cubic ZnS(100) on a hexagonal MoSe$_{2}$(0001) substrate; ML-r2SCAN+rVV10 with HSE06 band edges; valence offset (film less substrate) -0.20 eV
Sr2BN2F (Pnma), Si on B's site; ML-HSE06 (remark: further charges may be stable); transition level above valence band (0/-1) 1.92 eV
amorphous silicon titanium oxynitride (Si$_{0.73}$Ti$_{0.27}$O$_{1.128}$N$_{0.581}$); ML-r2SCAN (remark: a learned potential made the glass); formation energy -2.22 eV/atom
junction between β-AlGa$_{0.75}$In$_{0.25}$O$_{3}$ and β-Al$_{1.25}$In$_{0.25}$Ga$_{0.5}$O$_{3}$ on β-Al$_{1.5}$Ga$_{0.5}$O$_{3}$(010); an ML model of a dielectric-dependent hybrid + spin-orbit coupling (remark: this method failed a lab check); electron barrier from the first layer into the second 0.13 eV
(001)-oriented CdIBr surface (Pnma); ML-r2SCAN+rVV10; ionization potential 6.73 eV
GaSnSe (P-3m1); ML-HSE06+D3; estimated band gap 0.07 eV
TlTaI3Br2Cl (P1), (100) surface; ML-r2SCAN+rVV10; surface energy 0.15 J/m²
Li$_{2}$P$_{2}$O$_{5}$F$_{2}$ (C2/c); ML-r2SCAN; mean electron mass 0.62 electron masses